Q: What does ML-r2SCAN give for amorphous Zr49Sn20Bi17Ti14 oxide (remark: a learned potential made the glass)?
A: The static dielectric constant is 22.2.

Q: What does ML-r2SCAN give for amorphous Nb0.48Si0.21B0.18Sr0.13Ox (remark: a learned potential made the glass)?
A: The static dielectric constant is 12.4.

Task: estimate the ML-r2SCAN result for amorphous As–Sb–Se–S (34 at.% As, 29 at.% Sb, 31 at.% Se and 6 at.% S) (remark: a learned potential made the glass).
Answer: static dielectric constant 22.8

Q: What does ML-r2SCAN give for amorphous Hf41Y35Zr24 oxide (remark: a learned potential made the glass)?
A: The static dielectric constant is 20.5.